Values estimated by a neural network for possibly hypothetical materials (not calculations)

At the ML-r2SCAN level, LaFeNb (space group I41md) shows a resistivity ρ at 300 K of 89 micro-ohm cm.

According to ML-r2SCAN, Co6VZn2Zr3 (space group C2/m, #12) has a resistivity ρ at 300 K of 54 micro-ohm cm.